Surrogate-model predictions

Q: What does ML-r2SCAN+rVV10 give for tetragonal Zr3Te(100) on cubic HoTl(100)?
A: The ideal work of separation is 2.65 J/m^2.

Task: estimate the ML-r2SCAN+rVV10 result for cubic LaPd3(110) on monoclinic Ga2O3(100) (remark: this method failed a lab check: work of separation).
Answer: ideal work of separation 1.5 J/m^2

Task: estimate the ML-r2SCAN+rVV10 result for tetragonal BaTiO3(100) on cubic CsPbBr3(110).
Answer: ideal work of separation 0.3 J/m^2

Task: estimate the ML-r2SCAN+rVV10 result for P-6m2 WN(0001) on I-42d CuGaSe2(103) (remark: this method failed a lab check: work of separation).
Answer: ideal work of separation 2.73 J/m^2

Q: What does ML-r2SCAN+rVV10 give for cubic BaO(100) on tetragonal Zn3P2(001)?
A: The ideal work of separation is 1.11 J/m^2.

Task: estimate the ML-r2SCAN+rVV10 result for rhombohedral InF3(0001) on SiO2(101) [P41212].
Answer: ideal work of separation 1.99 J/m^2

Task: estimate the ML-r2SCAN+rVV10 result for orthorhombic NbB(001) on orthorhombic Pd3S(110).
Answer: ideal work of separation 4.11 J/m^2

Q: What does ML-r2SCAN+rVV10 give for rhombohedral RbYS2(10-14) on orthorhombic As2O5(100)?
A: The ideal work of separation is 1.48 J/m^2.

Q: What does ML-r2SCAN+rVV10 give for cubic Cu3Au(111) on orthorhombic BaCO3(100) (remark: this method failed a lab check: work of separation)?
A: The ideal work of separation is 0.71 J/m^2.

Q: What does ML-r2SCAN+rVV10 give for D022 NbGa3(001) on orthorhombic InI(010) (remark: this method failed a lab check: work of separation)?
A: The ideal work of separation is 0.84 J/m^2.

Q: What does ML-r2SCAN+rVV10 give for orthorhombic Cu3Ge(100) on γ′-Cu3Al(100)?
A: The ideal work of separation is 3.08 J/m^2.

Q: What does ML-r2SCAN+rVV10 give for I4/mcm Ta2Ni(101) on P6/mmm TaB2(10-12)?
A: The ideal work of separation is 4.84 J/m^2.

Q: What does ML-r2SCAN+rVV10 give for tetragonal ZrAl3(001) on rhombohedral RbTmS2(10-11) (remark: this method failed a lab check: work of separation)?
A: The ideal work of separation is 0.76 J/m^2.

Task: estimate the ML-r2SCAN+rVV10 result for P63/mmc Nb2AlC(0001) on Pnma Cr3C2(101).
Answer: ideal work of separation 5.03 J/m^2

Q: What does ML-r2SCAN+rVV10 give for hexagonal Ti(0001) on hexagonal Al5C3N(0001) (remark: this method failed a lab check: work of separation)?
A: The ideal work of separation is 2.11 J/m^2.

Q: What does ML-r2SCAN+rVV10 give for P63/mmc Ti3SiC2(0001) on R-3m Bi(0001)?
A: The ideal work of separation is 2.04 J/m^2.

Q: What does ML-r2SCAN+rVV10 give for P-3m1 Co2AlSi2(11-20) on Fm-3m SrO(100) (remark: this method failed a lab check: work of separation)?
A: The ideal work of separation is 0.98 J/m^2.

Q: What does ML-r2SCAN+rVV10 give for hexagonal Ti2AlC(0001) on cubic ScPd3(100)?
A: The ideal work of separation is 4.6 J/m^2.

Q: What does ML-r2SCAN+rVV10 give for B2 ErMg(110) on cubic NaCl(100) (remark: this method failed a lab check: work of separation)?
A: The ideal work of separation is 0.36 J/m^2.

Task: estimate the ML-r2SCAN+rVV10 result for tetragonal TiH2(101) on orthorhombic PtF4(010) (remark: this method failed a lab check: work of separation).
Answer: ideal work of separation 4.38 J/m^2

Q: What does ML-r2SCAN+rVV10 give for B2 HoRh(100) on tetragonal Sr4As2O(001) (remark: this method failed a lab check: work of separation)?
A: The ideal work of separation is 1.82 J/m^2.

Task: estimate the ML-r2SCAN+rVV10 result for cubic ZrMo2(100) on cubic ZrB12(100).
Answer: ideal work of separation 5.99 J/m^2

Q: What does ML-r2SCAN+rVV10 give for cubic ZnS(110) on trigonal CaMg2N2(0001)?
A: The ideal work of separation is 0.78 J/m^2.

Q: What does ML-r2SCAN+rVV10 give for α-V2C(110) on Ruddlesden-Popper Ba2ZrS4(001) (remark: this method failed a lab check: work of separation)?
A: The ideal work of separation is 1.8 J/m^2.